These calculated values have been blurred a little, so none is exact

Task: estimate the approximate HSE06 result for Ga on Zr's site next to Ge on Zr's site in monoclinic ZrO2.
Answer: binding energy of the pair in charge state 0 0.39 eV

Task: estimate the approximate HSE06 result for a nearest-neighbor pair of Ti in place of one Al atom and Si on the Al site in 2H-AlN.
Answer: energy of the +2/+1 transition above the valence band top 2.67 eV

Task: estimate the approximate HSE06 result for a single O interstitial immediately neighbouring one Au atom in place of a host Si atom in silicon.
Answer: thermodynamic 0/-1 level above the valence band 0.79 eV

Task: estimate the approximate HSE06 result for the nearest-neighbour configuration of W substituting for Hf and Ba occupying one Hf site in m-HfO2 (remark: the host may rearrange around Ba_Hf(0)).
Answer: neutral-state association energy 4.71 eV

Q: What does approximate HSE06 give for a vacancy on the Si sublattice immediately neighbouring the N monovacancy in sinoite (Si2N2O) (remark: v_N–v_Si(-1) can rearrange into a lower defect; v_N–v_Si can rearrange into a lower defect; v_N can rearrange into a lower defect; the host may rearrange around v_Si(-2); v_Si can rearrange into a lower defect)?
A: The binding energy for v_N(+1) + v_Si(-2) → v_N–v_Si(-1) is 5.22 eV.

Task: estimate the approximate r2SCAN result for vanadium interstitial migration in zincblende GaSb (q = +1, unpaired electrons: 4) (remark: In r2SCAN, at the lowest form, a mostly filled level lies 0.12 eV above the host's conduction edge, so with that method's gap the defect may not hold this charge there).
Answer: barrier to long-range migration in three dimensions 0.3 eV

Q: What does approximate HSE06 give for C replacing a N atom next to Cd at a Ga site in wurtzite GaN (space group P63mc) (remark: C_N–Cd_Ga(+4) may not be converged; the host may rearrange around C_N(+3))?
A: The binding energy associated with C_N(+3) + Cd_Ga(+1) → C_N–Cd_Ga(+4) is 4.12 eV.

Q: What does approximate HSE06 give for N on the O sublattice adjacent to a single N atom replacing O in θ-Al2O3?
A: The +2/0 ionization level above the VBM is 1.78 eV.

Q: What does approximate HSE06 give for a vacant Ge site directly beside an interstitial O atom in Ge-I?
A: The transition level above valence band (0/-1) is 0.12 eV.

Q: What does approximate HSE06 give for an extra, interstitial carbon atom next to a C_i interstitial in diamond?
A: The binding energy (positive if they attract) (Fermi level at the valence band's top) is 4.93 eV.

Task: estimate the approximate HSE06 result for the nearest-neighbour pair of Ge substituting for Si and substitutional P on the Si site in β-Si3N4 (remark: Ge_Si–P_Si(-3) has rearranged away from the named sites; some electrons of Ge_Si–P_Si(-3) may be the host's own).
Answer: E(-1/-3) − E_VBM 4.9 eV

Q: What does approximate HSE06 give for a Zr_Y substitution beside Si replacing an Y atom in bixbyite Y2O3?
A: The association energy for Si_Y(-1) + Zr_Y(-1) → Si_Y–Zr_Y(-2) is 0.48 eV.

Q: What does approximate HSE06 give for Cl on Te's site next to a vacancy of Zn in ZnTe (space group F-43m)?
A: The 0/-1 thermodynamic level below the CBM is 2.23 eV.

Task: estimate the approximate HSE06 result for the V_O-H_i complex in bixbyite In2O3 (space group Ia-3).
Answer: fixed-charge binding energy for v_O(+2) + H_i(+1) → v_O–H_i(+3) -0.36 eV

Task: estimate the approximate HSE06 result for B at a site normally held by C and B at a site normally held by Si on neighbouring sites in zinc-blende SiC.
Answer: binding energy (positive if they attract) (Fermi level at the conduction band's bottom) -0.51 eV

Task: estimate the approximate HSE06 result for a nearest-neighbor pair of N at an O site and substitutional F on the O sublattice in tetragonal rutile SnO2.
Answer: binding energy (positive if they attract) (F_O(+1) + N_O(0) → F_O–N_O(+1)) 0.01 eV

Q: What does approximate r2SCAN give for vacancy-mediated Cu diffusion in CoSi2 (space group Fm-3m) (fluorite-type, on Co's site, paired with a vacancy of Co)?
A: The long-range migration barrier (in all three dimensions) is 2.74 eV.

Task: estimate the approximate HSE06 result for a nearest-neighbor pair of scandium replacing a hafnium atom and a La_Hf substitution in HfZrO4 (space group Pc) (an ordered alloy) (remark: the host may rearrange around La_Hf–Sc_Hf(0)).
Answer: binding energy for all-neutral constituents 0.67 eV

Task: estimate the approximate HSE06 result for Cu at a Ga site beside a C_As substitution in zinc-blende GaAs (space group F-43m).
Answer: -1/-2 charge-state transition energy above the VBM 0.07 eV

Q: What does approximate HSE06 give for the La_Sr-Mg_Ti pair in antiferrodistortive SrTiO3 (remark: sensitive to the host's soft mode; the perfect host can distort, which the reference lacks)?
A: The energy released by the reaction La_Sr(+1) + Mg_Ti(-2) → La_Sr–Mg_Ti(-1) is 0.17 eV.

Q: What does approximate HSE06 give for the C_O-Ge_Ga complex in β-Ga2O3 (remark: the host may rearrange around C_O–Ge_Ga(+7); C_O–Ge_Ga(+7) may not be converged; C_O(+5) may not be converged)?
A: The pair binding energy (C_O(+5) + Ge_Ga(+1) + h⁺ → C_O–Ge_Ga(+7)) is -1.03 eV.

Task: estimate the approximate HSE06 result for a nearest-neighbor pair of a hydrogen atom at an interstitial site and a hydrogen interstitial in zinc-blende ZnSe.
Answer: pair binding energy at total charge 0 3.02 eV

Q: What does approximate HSE06 give for the first-neighbour pair formed by the O vacancy and a vacancy on the Ti sublattice in rutile TiO2 (remark: sensitive to the host's soft mode; the host may rearrange around v_O–v_Ti(+2); a lower state of v_O–v_Ti(+2) may be missing; the host may rearrange around v_Ti(0))?
A: The energy lowering upon pairing, v_O(+2) + v_Ti(0) → v_O–v_Ti(+2) is 0.4 eV.